crystal & theory & remark & result \\
\hline
Si0.78125Ge0.21875/Si on Si0.625Ge0.375(001) & ML-HSE06+SOC & this method failed a lab check & conduction band offset ΔE$_c$ (positive if lower in Si$_{0.78125}$Ge$_{0.21875}$) -0.19 eV \\
AlSb/AlGaAs (Al fraction 0.1875) heterojunction, coherently strained to (001)-oriented GaAs & ML-HSE06+SOC & this method failed a lab check & conduction band offset ΔE$_c$ (positive if lower in AlSb) 0.17 eV \\
SiGe (Ge fraction 0.25)/SiSn (Sn fraction 0.03125) heterojunction, coherently strained to (001)-oriented GaAs & ML-HSE06+SOC & this method failed a lab check & conduction band offset ΔE$_c$ (positive if lower in Si$_{0.75}$Ge$_{0.25}$) -0.12 eV \\
InAs/GaAsSb (Sb fraction 0.5) heterojunction, coherently strained to (110)-oriented Al$_{0.25}$Ga$_{0.75}$Sb & ML-HSE06+SOC & this method failed a lab check & conduction band offset ΔE$_c$ (positive if lower in InAs) 0.27 eV \\
GaSb/In0.75Ga0.25As0.5P0.5 on ZnS0.3125Te0.6875(110) & ML-HSE06+SOC & this method failed a lab check & conduction band offset ΔE$_c$ (positive if lower in GaSb) -0.60 eV \\
Si0.03125Ge0.96875/In0.25Al0.75As0.375P0.625 on In0.45Ga0.55As(110) & ML-HSE06+SOC & this method failed a lab check & conduction band offset ΔE$_c$ (positive if lower in Si$_{0.03125}$Ge$_{0.96875}$) 0.55 eV \\
In$_{0.75}$Ga$_{0.25}$As$_{0.8125}$P$_{0.1875}$/In$_{0.1875}$Al$_{0.125}$Ga$_{0.6875}$As heterojunction, coherently strained to (110)-oriented GaP$_{0.875}$Sb$_{0.125}$ & ML-HSE06+SOC & this method failed a lab check & conduction band offset ΔE$_c$ (positive if lower in In$_{0.75}$Ga$_{0.25}$As$_{0.8125}$P$_{0.1875}$) 0.47 eV \\
In$_{0.625}$Al$_{0.375}$As$_{0.9375}$P$_{0.0625}$/AlAsSb (Sb fraction 0.25) heterojunction, coherently strained to (001)-oriented GaAs & ML-HSE06+SOC & this method failed a lab check & conduction band offset ΔE$_c$ (positive if lower in In$_{0.625}$Al$_{0.375}$As$_{0.9375}$P$_{0.0625}$) 0.11 eV \\
Si0.875Sn0.125/Al0.1875Ga0.8125P0.875Sb0.125 on GaAs0.1875P0.8125(001) & ML-HSE06+SOC & this method failed a lab check & conduction band offset ΔE$_c$ (positive if lower in Si$_{0.875}$Sn$_{0.125}$) 0.49 eV \\
AlGaSb (Al fraction 0.75)/Al$_{0.5}$Ga$_{0.5}$As$_{0.375}$Sb$_{0.625}$ heterojunction, coherently strained to (001)-oriented InAs & ML-HSE06+SOC & this method failed a lab check & conduction band offset ΔE$_c$ (positive if lower in Al$_{0.75}$Ga$_{0.25}$Sb) -0.29 eV \\
In$_{0.1875}$Al$_{0.75}$Ga$_{0.0625}$As/InGaAs (In fraction 0.4375) heterojunction, coherently strained to (001)-oriented GaAs & ML-HSE06+SOC & this method failed a lab check & conduction band offset ΔE$_c$ (positive if lower in In$_{0.1875}$Al$_{0.75}$Ga$_{0.0625}$As) -0.54 eV \\
SiGe (Ge fraction 0.09375)/SiGe (Ge fraction 0.6875) heterojunction, coherently strained to (001)-oriented Si$_{0.5}$Ge$_{0.5}$ & ML-HSE06+SOC & this method failed a lab check & conduction band offset ΔE$_c$ (positive if lower in Si$_{0.90625}$Ge$_{0.09375}$) 0.49 eV \\
CdSe/In0.1875Al0.3125Ga0.5Sb on InAs(001) & ML-HSE06+SOC & this method failed a lab check & conduction band offset ΔE$_c$ (positive if lower in CdSe) 0.98 eV \\
Si/GaAs0.375P0.625 on AlP0.625Sb0.375(110) & ML-HSE06+SOC & this method failed a lab check & conduction band offset ΔE$_c$ (positive if lower in Si) 0.49 eV \\
In0.5Ga0.5As/In0.5Al0.5As0.0625P0.9375 on GaSb(110) & ML-HSE06+SOC & this method failed a lab check & conduction band offset ΔE$_c$ (positive if lower in In$_{0.5}$Ga$_{0.5}$As) 0.69 eV \\
AlGaAs (Al fraction 0.4375)/In$_{0.25}$Al$_{0.25}$Ga$_{0.5}$As heterojunction, coherently strained to (001)-oriented Al$_{0.75}$Ga$_{0.25}$As & ML-HSE06+SOC & this method failed a lab check & conduction band offset ΔE$_c$ (positive if lower in Al$_{0.4375}$Ga$_{0.5625}$As) -0.34 eV \\
In$_{0.375}$Al$_{0.375}$Ga$_{0.25}$As/InAlP (In fraction 0.1875) heterojunction, coherently strained to (001)-oriented InP & ML-HSE06+SOC & this method failed a lab check & conduction band offset ΔE$_c$ (positive if lower in In$_{0.375}$Al$_{0.375}$Ga$_{0.25}$As) 0.02 eV \\
In0.75Ga0.25As0.5625P0.4375/GaAs0.375Sb0.625 on GaAs(001) & ML-HSE06+SOC & this method failed a lab check & conduction band offset ΔE$_c$ (positive if lower in In$_{0.75}$Ga$_{0.25}$As$_{0.5625}$P$_{0.4375}$) 0.50 eV \\
Mg$_{0.1875}$Cd$_{0.125}$Zn$_{0.6875}$O/CdZnO (Cd fraction 0.0625) heterojunction, coherently strained to (0001)-oriented GaN & ML-HSE06+SOC & this method failed a lab check & conduction band offset ΔE$_c$ (positive if lower in Mg$_{0.1875}$Cd$_{0.125}$Zn$_{0.6875}$O) -0.09 eV \\
AlGaAs (Al fraction 0.5)/ZnMgSe (Zn fraction 0.75) heterojunction, coherently strained to (110)-oriented InP & ML-HSE06+SOC & this method failed a lab check & conduction band offset ΔE$_c$ (positive if lower in Al$_{0.5}$Ga$_{0.5}$As) -0.12 eV \\
ZnCdSe (Zn fraction 0.0625)/AlGaSb (Al fraction 0.125) heterojunction, coherently strained to (110)-oriented AlSb & ML-HSE06+SOC & this method failed a lab check & conduction band offset ΔE$_c$ (positive if lower in Zn$_{0.0625}$Cd$_{0.9375}$Se) 0.70 eV \\
InGaP (In fraction 0.625)/InGaAs (In fraction 0.375) heterojunction, coherently strained to (001)-oriented GaAs$_{0.5}$P$_{0.5}$ & ML-HSE06+SOC & this method failed a lab check & conduction band offset ΔE$_c$ (positive if lower in In$_{0.625}$Ga$_{0.375}$P) -0.33 eV \\
GaAsSb (Sb fraction 0.0625)/AlGaAs (Al fraction 0.875) heterojunction, coherently strained to (110)-oriented Ge & ML-HSE06+SOC & this method failed a lab check & conduction band offset ΔE$_c$ (positive if lower in GaAs$_{0.9375}$Sb$_{0.0625}$) 0.18 eV \\
AlAsSb (Sb fraction 0.5)/InGaP (In fraction 0.75) heterojunction, coherently strained to (001)-oriented In$_{0.25}$Al$_{0.75}$As & ML-HSE06+SOC & this method failed a lab check & conduction band offset ΔE$_c$ (positive if lower in AlAs$_{0.5}$Sb$_{0.5}$) -0.37 eV \\